Estimates, from a fitted model

ML-estimated highest Γ-point phonon frequency [cm⁻¹]
Na3ErNbO10 891
Pr2GeS5 403
Ce0.5Ti0.5O2 683
Lu2TiCo2O8 763
Ba2CaBeTe2O9 875
CaHfF6 629
Cl20Na3SrTa3 370
H5C2Cl4 2736